Calculated results with some random noise added

rutile SnO2, W on Sn moving with a neighbouring V_Sn [-2] / approximate HSE06 / hopping barrier for long-range diffusion (along [0 0 1]): 4 eV